compound  symmetry  theory  energy of formation [eV per atom]
Li4CuPo8SbTe10  I-42m  ML-r2SCAN+rVV10  -0.30
Hf2U2MnN2  P2/m  ML-r2SCAN meta-GGA  -0.99
Y6MgSe8  Fm-3m  ML-r2SCAN+rVV10  -2.06
Ca3Si2As4  P1  ML-r2SCANh  -0.98